According to ML-DFT-HSE06, Ba3In3NiTe2 (P6_3/m) has an estimated band gap of 0.00 eV. At the ML-r²SCAN+rVV10 level, amorphous S15Ag12Te65Se8 (remark: a learned potential made the glass) shows a density of 5.77 g/cm³. At the ML-r²SCAN+rVV10 with HSE06 band edges level, CaO(100) (Fm-3m) with a Ni3Sn4(001) (C2/m) overlayer (remark: this method failed a lab check) shows an electron barrier of 2.25 eV. At the ML-r²SCAN+rVV10 level, Ag2BaS4Sn (I-42m) shows a hole mass of 0.54 m_e. According to ML-DFT-r2SCAN, KMo2N12NbSi6 (R32) has a hole mass of 1.43 m_e. At the ML-DFT-r2SCAN level, amorphous SiO2/HfO2 with a mixed-oxide dipole layer (75% U, 25% Y) (remark: a learned potential made the glass; this method failed a lab check; the HfO2 is largely crystalline) shows a threshold shift of -0.195 V. At the ML-r²SCAN+rVV10 level, Sn2(PO4)F (P21/c) shows a mean electron mass of 0.89 m_e. At the ML-r²SCAN, quasi-harmonic to first order level, nickel selenide (P6_3/mmc) shows a mean linear thermal expansion at 300 K by r2SCAN of 13.9 10⁻⁶/K. According to ML-DFT-r2SCAN, Ga4S12Se3Sr3 (P-3) has a shear modulus of 15.2 GPa. According to ML-DFT-r2SCAN, the (Si_Ir + Ir_Si) defect complex in IrSiW (I-4m2) (charge: 0) has an energy to exchange two nearby atoms of 2.40 eV. According to ML-r²SCAN+rVV10 with HSE06 band edges, 1L-MoSe2 supported on V(110) (remark: this method failed a lab check) has an electron barrier of 0.84 eV. At the ML-DFT-r2SCAN level, Fe3Mg6Ta2Zn9 (Cm) shows a mean linear thermal expansion at 300 K of 16.0 ppm/K.